Predictions of a model fitted to DFT for real and hypothetical materials

With ML-r2SCAN+rVV10 with HSE06 band edges, we obtain for Fd-3m MgSc2S4(100) on F-43m AlAs(110) a valence-band offset (film minus the substrate) of -1.46 eV.
With ML-r2SCAN, quasi-harmonic to first order, we obtain for Mg2 Mo2 N7 Ti4 [#160] a mean linear thermal expansion coefficient at 300 K from r2SCAN of 7.4 10⁻⁶/K.
With ML-r2SCAN+rVV10, we obtain for C2H3KS3 [P21/c] (remark: without LO-TO splitting) a top zone-centre optical mode of 3064 cm^-1.
With ML-r2SCAN meta-GGA, we obtain for Li2SrSiO4 [I-42m] (at 300 K) a κ$_{lat}$ without phonon-isotope scattering of 6.4 W m⁻¹ K⁻¹.
Calculations on amorphous Si64Zn21Cu15 oxide with ML-r2SCAN meta-GGA (remark: a learned potential made the glass) yield an ε$_{s}$ of 5.82.
With ML-DFT (PBEsol), we obtain for B4 Ni2 V1 [#71] a shear modulus of elasticity of 164 GPa.
Calculations on Fm-3m Cu(111) on R-3c RhF3(01-12) with ML-r2SCAN+rVV10 with HSE06 band edges (remark: this method failed a lab check) yield an E$_{c}$ − E$_{F}$ at the interface of 1.57 eV.
With ML-HSE06 with spin–orbit coupling, we obtain for the Ge/Ge$_{0.96875}$Si$_{0.03125}$ interface (substrate: MgS$_{0.9375}$Te$_{0.0625}$(110)) (remark: this method failed a lab check) a conduction-band offset (second layer minus the first layer) of 0.01 eV.
Calculations on Mg2Ti2ZnMoPt [Fm-3m] with ML-r2SCAN meta-GGA yield an estimated energy gap of 0.00 eV.
With ML-r2SCAN meta-GGA, we obtain for a-ZrO$_{2}$ covered by Ru$_{3}$V (remark: a learned potential made the glass; this method failed a lab check) an effective work function of 4.32 eV.
Calculations on a-SiBNaO$_{x}$ (Si:B:Na = 43:36:21) with ML-r2SCAN with HSE06's shift (remark: a learned potential made the glass; this method failed a lab check) yield an estimated Tauc gap energy E$_{T}$ of 6.89 eV.
With ML-r2SCAN meta-GGA, we obtain for Ag1 Al2 Li2 [#166] a shear modulus of elasticity of 44.1 GPa.
With ML-r2SCAN meta-GGA, we obtain for Ag3 Au1 Y5 [#6] an estimated energy gap of 0.00 eV.
With ML-r2SCAN+rVV10, we obtain for amorphous Hf59Ti41 oxynitride with 17% N (remark: a learned potential made the glass) a gravimetric density of 7.57 g/cm³.
With an ML model of a dielectric-dependent hybrid with spin–orbit coupling, we obtain for the PbZrO$_{3}$/Ba$_{0.5}$Pb$_{0.5}$Sn$_{0.25}$Ti$_{0.75}$O$_{3}$ interface (substrate: BaSnO$_{3}$(001)) (remark: this method failed a lab check) a valence-band offset (first layer minus the second layer) of 0.38 eV.
Calculations on Fe1 La2 Pt4 Si3 [#115] with ML-r2SCAN meta-GGA yield a shear modulus of elasticity of 40.1 GPa.